Estimates, from a fitted model

For each compound: ML-estimated incompressibility [GPa]; ML-estimated thermal conductivity λ [W/(cm K)]
Te₂Os₃O₁₀ | 121 0.047
RbMgH3 | 32.0 0.048
SrFe₅Ge₁₂B | 113 0.032
KSbSeO₆ (Fd3̄m, No. 227) | 67 0.037
HgBr3Cl5 | 9.1 0.0067
Ca₃TaN₃ | 98 0.043
Mn₀.₀₄₅Mg₀.₀₀₅Fe₀.₉₅C₀.₉Te₀.₁O₃ | 110 0.032
Ba₂Rh₀.₉₅Ir₀.₀₅NbO₆ | 167 0.033
La₁.₈₂Bi₀.₁₈Ir₂O₇ | 176 0.027
AgTe₄Pt | 49.3 0.010
Ca₂Mn₂₂O₃₃ | 182 0.035
Pd₅Sb₃ | 121 0.15
ZrYb₂ | 32.0 0.061
Ce₄Sb₅ | 67 0.013
BaVHO4 | 48.0 0.021
BNb₃ | 222 0.30
RbCu₇Ge₈ | 79 0.24
MnAg₂SO₅ | 66 0.011
Cs₀.₃₇W₀.₆₃C | 93 0.17
Al4GeC4 | 167 0.11
Ga₆As | 55 0.17
CrIn₂ | 63 0.13
Rh₂Br₅F₂₁ | 14.3 0.011
TbS₂ | 89 0.024
Nd5NiPb3 | 57 0.030
Mg₀.₀₇₆₈Fe₀.₁₈Zn₀.₇₄Ga₂Ni₀.₀₀₃₂O₄ (Fd3̄m, No. 227) | 200 0.061
BaNb3As3 | 87 0.043
Gd₃Pd₆Sn₅ | 99 0.16
MnTaTe₃ | 34.6 0.016
Rb4CaCr5O18 | 24.8 0.015
GdNiTe (P-62m) | 66 0.040
SiRu₃ | 278 0.19